Rough figures, taken from calculations and perturbed at random.

What does approximate r2SCAN with HSE06 band edges give for the Schottky barrier Φn of HfZn2 deposited on CdS(000-1) (remark: this method failed its lab check)? about 1.06 eV.
The approximate r2SCAN+rVV10 with HSE06 band edges functional places the Schottky barrier Φp for the TiS2/1L α-In2Se3 (tetrahedral In down) junction (remark: this method failed a lab check: a barrier's change between two contacts, against spectra) at about 0.11 eV.
The approximate r2SCAN result for the ΔE relative to the closest pair (lowest found, q = +3, d = 3.23 Å) of In on Ga's site next to a vacancy of N in wurtzite GaN (P63mc) is about -0.3 eV.
We consider the Ti_Hf-N_O complex in o-HfO2 (Pca21, No. 29), for which the approximate HSE06 metastable trap depth Ec − Et (+2/+1) is about 4.08 eV.
Entry for P diffusing interstitially in La2O3 (P-3m1, No. 164, hexagonal, singly negative): approximate r2SCAN upper limit of the migration energy for three-dimensional diffusion = about 1.48 eV.
